# Properties predicted by machine learning for possibly hypothetical materials

We ran ML-r2SCAN+rVV10 with HSE06 band edges on P4/mmm NbRu(101) on Fm-3m NaBr(110) (remark: this method failed a lab check) and found that its electron barrier is 1.1 eV.
When Sc4CSe2S (P2/m) is calculated with ML-r2SCAN, the predicted band gap is 0.0 eV.